Estimates, from a fitted model

For each compound: ML-estimated band gap [eV]; ML-estimated polycrystalline Young's modulus [GPa]; ML-estimated highest phonon frequency [cm⁻¹]; ML-estimated volume per atom [Å³]
K9Nd3RhI21 = 2.1 16 171 42.3
Cs2Zn(SnSe3)2 = 2.0 26 267 32.9
Na0.69K0.31AsSe2 = 1.9 26 277 27.2
SrEuGa2S5 = 2.5 62 394 23.5
RbTlF2 = 4.7 28 208 22.2
monoclinic Cs2Rb3ZrSO5F5 (space group No. 14) = 5.9 34 985 19.85
Tb0.85Er0.15TaO4 = 4.8 190 826 12.47
tetragonal GaInSrTe4 (space group No. 82) = 1.2 37 220 33.9